Machine-learning estimates, not calculations

We ran ML-predicted HSE06 hybrid DFT on Hf_C–Al_Si in 4H-silicon carbide (remark: shallow levels aren't counted) and found that its charge-state transition level (3+/2+) under the CBM is 3.04 eV.

We ran surrogate HSE06 hybrid DFT on Se_C–Li_C in diamond (carbon) (remark: shallow levels aren't counted) and found that its charge-state transition level (+/0) under the CBM is 3.28 eV.

When Ca on In's site next to Ti on In's site in bixbyite In2O3 (space group Ia-3) is calculated with ML-HSE06 hybrid DFT (remark: shallow levels aren't counted), the charge-state transition level (2+/+) under the CBM is 2.5 eV.

When C_i–Re_Mo in 2H-molybdenum disulfide (space group P6_3/mmc) is calculated with ML-HSE06 hybrid DFT (remark: shallow levels aren't counted), the charge-state transition level (+/0) under the CBM is 0.76 eV.

We ran ML-HSE06 hybrid DFT on In on Ti's site next to Sn on Sr's site in tetragonal SrTiO3 (space group I4/mcm) (remark: shallow levels aren't counted) and found that its charge-state transition level (+/-) under the CBM is 0.73 eV.

When Fe_W–Cl_S in 2H-tungsten disulfide (space group P6_3/mmc) is calculated with ML-predicted HSE06 hybrid DFT (remark: shallow levels aren't counted), the charge-state transition level (+/-) under the CBM is 1.16 eV.

When Se_O–Na_Zn in zinc oxide is calculated with ML-predicted HSE06 hybrid DFT (remark: shallow levels aren't counted), the charge-state transition level (3+/+) under the CBM is 1.85 eV.

We ran ML-predicted HSE06 hybrid DFT on W_Ga–Si_Ga in gallium arsenide (remark: shallow levels aren't counted) and found that its charge-state transition level (+/0) under the CBM is 0.33 eV.

We ran ML-estimated HSE06 hybrid DFT on Ga_i–Sn_Ga in beta-gallium oxide (space group C2/m) (remark: shallow levels aren't counted) and found that its charge-state transition level (2+/0) under the CBM is 0 eV.

When Mn on Hf's site next to interstitial F in monoclinic HfO2 (space group P21/c) is calculated with surrogate HSE06 hybrid DFT (remark: shallow levels aren't counted), the charge-state transition level (-/2-) under the CBM is 3.55 eV.

When W on Zr's site next to interstitial Na in HfZrO4 (space group Pc) (an ordered alloy) is calculated with surrogate HSE06 hybrid DFT (remark: shallow levels aren't counted), the charge-state transition level (2-/3-) under the CBM is 0.36 eV.

We ran ML-HSE06 hybrid DFT on interstitial Fe next to interstitial O in diamond cubic Si (space group Fd-3m) (remark: shallow levels aren't counted) and found that its charge-state transition level (+/0) under the CBM is 0.39 eV.

We ran ML-estimated HSE06 hybrid DFT on Co_i–V_As in aluminum arsenide (remark: shallow levels aren't counted) and found that its charge-state transition level (2+/+) under the CBM is 1.37 eV.

We ran estimated HSE06 hybrid DFT on P_Si–Mo_Si in tetragonal zirconium silicate (space group I4_1/amd) (remark: shallow levels aren't counted) and found that its charge-state transition level (2+/+) under the CBM is 2.94 eV.

We ran ML-predicted HSE06 hybrid DFT on Ti_Sn–Br_O in rutile tin dioxide (space group P4_2/mnm) (remark: shallow levels aren't counted) and found that its charge-state transition level (3+/+) under the CBM is 2.44 eV.

When K_Ga–Ge_Ga in gallium phosphide is calculated with surrogate HSE06 hybrid DFT (remark: shallow levels aren't counted), the charge-state transition level (+/0) under the CBM is 1.87 eV.

When Fe on Al's site next to Mg on Al's site in α-Al2O3 (space group R-3c) is calculated with surrogate HSE06 hybrid DFT (remark: shallow levels aren't counted), the charge-state transition level (2-/3-) under the CBM is 0.12 eV.

We ran surrogate HSE06 hybrid DFT on O_i–Mn_i in gallium nitride (remark: shallow levels aren't counted) and found that its charge-state transition level (3+/2+) under the CBM is 2.59 eV.

When Mg_Si–C_N in β-silicon nitride is calculated with ML-HSE06 hybrid DFT (remark: shallow levels aren't counted), the charge-state transition level (2+/+) under the CBM is 5.02 eV.

When Mn_i–S_N in h-boron nitride (space group P6_3/mmc) is calculated with ML-predicted HSE06 hybrid DFT (remark: shallow levels aren't counted), the charge-state transition level (2+/+) under the CBM is 3.22 eV.